Estimates only: a machine-learned model predicted what each named method would give, and no value below is a calculation or measurement. Some random noise has been added.

Turning to the Cu(111)/tetragonal zirconia-type ZrO2(101) interface after the addition of O at an areal density of 6.6 nm^-2 (remark: this method failed a lab check: a work of adhesion's change between two substrates), the ML-r2SCAN+rVV10 interfacial work of separation amounts to about 1.53 J/m².
The ML-r2SCAN functional places the interface segregation energy (referenced to the dopant inside the semiconductor, negative if the best interface site attracts it) for Zn on a host lattice site where CaPb3 meets Si(001) (remark: an idealized interface) at -1.76 eV.
The defect-pair binding energy (all species neutral, positive for attraction) for the 1NN complex of interstitial Sc with the W interstitial in HfSiO4 (I41/amd), according to ML-HSE06, is 0.23 eV.
ML-r2SCAN | interstitial Al sitting between the ErS film and the SiGe(110) surface (remark: an idealized interface) | segregation energy per atom (most stable interface position minus a position inside the semiconductor) | -3.46 eV
The segregation energy per atom (most stable interface position minus a position inside the semiconductor) for a single Be atom replacing Si at the interface that Si(110) forms with Yb (remark: an idealized interface), according to ML-r2SCAN, is -2.0 eV.
Within ML-r2SCAN, the minimum segregation energy (interface minus semiconductor interior, at the most favourable site) for an interface between FeB4 and Si(110) containing a single Sb atom replacing Si (remark: an idealized interface) comes to -0.6 eV.
Entry for a single Re atom replacing Sr paired with Ca at a site normally held by Sr at nearest-neighbour distance in tetragonal SrTiO3 (remark: all defects neutral): ML-HSE06 defect-defect binding energy = 0.5 eV.
The neutral-state binding energy obtained with ML-HSE06 for the 1NN complex of Bi substituting for Mo with the Ca_Mo substitutional defect in monolayer MoSe2 is 1.1 eV.
Entry for substitutional Li on the Ge site in the first coordination shell of one Cr atom in place of a host Si atom in SiGe: ML-HSE06 neutral complex binding energy = 2.12 eV.
This section concerns θ-Al2O3 with Cl on the O sublattice sitting right next to the Zn_i defect (remark: all defects neutral), whose defect-defect binding energy in ML-HSE06 is about -1.6 eV.
The predicted binding energy (separated minus paired, all defects neutral) for the 1NN complex of the Na_i defect with Zn at an interstitial site in Sc2O3 (Ia-3), using ML-HSE06, is about 0.4 eV.
